Machine-learning estimates, not calculations

Q: What does surrogate HSE06 give for Fe in place of one Zn atom next to Na at an In site in crystalline InGaZnO4, with Ga and Zn ordered in rows (remark: shallow levels aren't counted)?
A: The energy of the 0/-1 transition above the valence band top is 0.81 eV.

Task: estimate the ML-predicted HSE06 result for a complex of substitutional Pd and vanadium at an interstitial site in diamond cubic Si in Fd3̄m, no. 227 (remark: shallow levels aren't counted).
Answer: (0/-) defect level above the top of the valence band 0.93 eV

Task: estimate the ML-predicted HSE06 result for substitutional Al on the W site and a single Na atom replacing W side by side in bulk 2H-WSe2 (remark: shallow levels aren't counted).
Answer: transition level above valence band (-2/-3) 1.05 eV

Q: What does estimated HSE06 give for the 1NN complex of Si substituting for Al with Si substituting for Al in θ-Al2O3 (remark: shallow levels aren't counted)?
A: The transition level above valence band (0/-2) is 6.53 eV.

Task: estimate the surrogate HSE06 result for substitutional Ba on the Ca sublattice paired with Mg at a Ca site in CaF2 in Fm-3m (remark: shallow levels aren't counted).
Answer: E(+1/0) − E_VBM 1.11 eV

Task: estimate the ML-estimated HSE06 result for substitutional indium on the zinc sublattice next to a vacancy on the selenium site in cubic ZnSe (remark: shallow levels aren't counted).
Answer: +1/-1 charge-state transition energy above the VBM 2 eV

Q: What does surrogate HSE06 give for Ca on the W sublattice in the first coordination shell of interstitial F in 2H-WS2 in P63/mmc (remark: shallow levels aren't counted)?
A: The position of the 0/-1 level above the VBM is 0.13 eV.

Task: estimate the ML-estimated HSE06 result for the Mn_Hf-V_Hf pair in monoclinic HfO2 in P21/c (remark: shallow levels aren't counted).
Answer: transition level above valence band (+1/0) 1 eV

Task: estimate the surrogate HSE06 result for a Be_i interstitial beside substitutional Sn on the Ge sublattice in germanium (remark: shallow levels aren't counted).
Answer: E(+2/0) − E_VBM 0.33 eV

Q: What does estimated HSE06 give for the nearest-neighbour configuration of C on the La sublattice and one Al atom in place of a host La atom in A-type La2O3 (remark: shallow levels aren't counted)?
A: The thermodynamic charge transition level (-3/-5) from the valence band is 4.38 eV.

Q: What does ML-estimated HSE06 give for C at a site normally held by N with one Ta atom in place of a host Si atom as its nearest neighbour in β-Si3N4 (remark: shallow levels aren't counted)?
A: The thermodynamic +1/0 level above the valence band is 0.81 eV.

Task: estimate the ML-predicted HSE06 result for the nearest-neighbour pair of Nb on the Ga sublattice and In occupying one Ga site in beta-Ga2O3 in C2/m (remark: shallow levels aren't counted).
Answer: +2/+1 ionization level above the VBM 2.79 eV

Q: What does ML-predicted HSE06 give for Al substituting for Sn with S on the O sublattice as its nearest neighbour in rutile SnO2 (remark: shallow levels aren't counted)?
A: The transition level above valence band (+1/-1) is 1.91 eV.

Q: What does ML-HSE06 give for a complex of Ga on the Zn site and Ge replacing a Zn atom in zinc-blende ZnTe (remark: shallow levels aren't counted)?
A: The thermodynamic charge transition level (+1/-1) from the valence band is 2.1 eV.

Task: estimate the ML-predicted HSE06 result for substitutional N on the Ge site with substitutional Sn on the Ge site as its nearest neighbour in SiGe, ordered as zinc blende (the real alloy is random) (remark: shallow levels aren't counted).
Answer: location of ε(0/-1) above the valence band edge 0.73 eV

Task: estimate the ML-predicted HSE06 result for substitutional Br on the O site next to the As_Zr substitutional defect in HfZrO4 in Pc (an ordered alloy) (remark: shallow levels aren't counted).
Answer: +4/+2 level relative to the VBM 0.63 eV